ML estimates for materials that may not exist (not first-principles results):

With ML-r²SCAN+rVV10, we obtain for two-layer ZnI2 (remark: this method failed a lab check) a separation work of 0.189 J m-2.
Calculations on two-layer V2MoS6 with ML-r²SCAN+rVV10 (remark: this method failed a lab check) yield a separation work of 0.357 J m-2.
With ML-r²SCAN+rVV10, we obtain for two-layer HfZrS4 (remark: this method failed a lab check) a separation work of 0.274 J m-2.
With ML-r²SCAN+rVV10, we obtain for bilayer AgC2S2O6F6 (remark: this method failed a lab check) a separation work of 0.157 J m-2.
With ML-r²SCAN+rVV10, we obtain for two-layer CdAlCl4 (remark: this method failed a lab check) a separation work of 0.165 J m-2.
With ML-r²SCAN+rVV10, we obtain for two-layer Mn2SbTe2 (remark: this method failed a lab check) a separation work of 0.441 J m-2.
Calculations on bilayer AgAuI4 with ML-r²SCAN+rVV10 (remark: this method failed a lab check) yield a separation work of 0.262 J m-2.
Calculations on two-layer Mn2ClTe2 with ML-r²SCAN+rVV10 (remark: this method failed a lab check) yield a separation work of 0.340 J m-2.